Estimates for ideal, clean interfaces

cubic TiRu(110)/c-BN(110) interface by ML-predicted r2SCAN+rVV10 (remark: this method failed a lab check: work of separation) => work of separation 3.26 J/m2
bcc Mo(110)/cubic C(111) interface by ML-predicted r2SCAN+rVV10 (remark: this method failed a lab check: work of separation) => work of separation 5.87 J/m2
monoclinic Pd₇Se₂(001)/bcc Nb(110) interface by ML-predicted r2SCAN+rVV10 => work of separation 4 J/m2
tetragonal ZrH₂(101)/tetragonal Sn(101) interface by ML-predicted r2SCAN+rVV10 => work of separation 1.72 J/m2
P-62m Pd2Si(10-10) on P4/nbm BaAl2Te4(100) by ML-predicted r2SCAN+rVV10 (remark: this method failed a lab check: work of separation) => work of separation 0.76 J/m2
Fm-3m Th(100) on R-3 ZnTiO3(10-14) by ML-predicted r2SCAN+rVV10 (remark: this method failed a lab check: work of separation) => work of separation 2.25 J/m2
CrB-type TaB(010)/MAX-phase Ti₂GaN(101̄0) interface by ML-predicted r2SCAN+rVV10 => work of separation 3.65 J/m2
Pmmn Ag3Sn(001) on P63/mmc Ti(0001) by ML-predicted r2SCAN+rVV10 => work of separation 2.95 J/m2
orthorhombic Na₂S₅(001)/tetragonal BaWO₄(112) interface by ML-predicted r2SCAN+rVV10 => work of separation 0.54 J/m2
fcc Cu(110)/trigonal Rb₂PtC₂(101̄0) interface by ML-predicted r2SCAN+rVV10 (remark: this method failed a lab check: work of separation) => work of separation 0.49 J/m2
MoN(0001) (δ-MoN structure)/Sr(111) interface by ML-predicted r2SCAN+rVV10 (remark: this method has passed no lab check, and failed one on pairs that react) => work of separation 2.76 J/m2
I4/mcm Ta2Ni(101) on Imm2 SrSi6N8(100) by ML-predicted r2SCAN+rVV10 (remark: this method failed a lab check: work of separation) => work of separation 3.31 J/m2